A machine-learned model estimated all of the following values to approximate the stated functional; they are not calculations or measurements. Some random noise has been added.

Turning to the Sr_C substitutional defect as a nearest neighbour of one Zr atom in an interstitial position in diamond (remark: all defects neutral), the estimated HSE06 pair binding energy amounts to 8.1 eV.
The estimated HSE06 pair binding strength (energy by which the neutral pair lies below its separate neutral constituents) for Al on the Si sublattice with the Ti-on-Si substitution as its nearest neighbour in HfSiO4 (I41/amd) is 0.9 eV.
Estimated HSE06 binding energy (separated minus paired, all defects neutral) for Al on the C sublattice and an extra Li atom between lattice sites side by side in C (Fd-3m): about 4.5 eV.
The short answer is that the estimated HSE06 binding energy (neutral pair relative to its separate neutral parts, positive if bound) for GaSb (F-43m) with Ru at an interstitial site sitting right next to C at a site normally held by Ga is 2.27 eV.
Turning to the nearest-neighbour configuration of one Sc atom in place of a host Ga atom and a single Mn atom replacing Ga in GaP, the estimated HSE06 defect binding energy (pair and separate parts all uncharged, positive means bound) amounts to 0.5 eV.
Entry for the nearest-neighbour pair of Bi occupying one Sn site and Si substituting for Sn in SnO2: estimated HSE06 pairing energy (isolated neutral defects minus neutral pair, positive if bound) = 0.2 eV.
The neutral-state binding energy that estimated HSE06 assigns to one H atom in an interstitial position directly beside the C_O substitutional defect in SnO2 (P42/mnm) is 2.3 eV.
Property: defect-defect binding energy; system: the nearest-neighbour configuration of a single Sc atom replacing Si and substitutional Br on the C site in 4H-SiC (remark: all defects neutral); estimated HSE06 value: 3.3 eV.
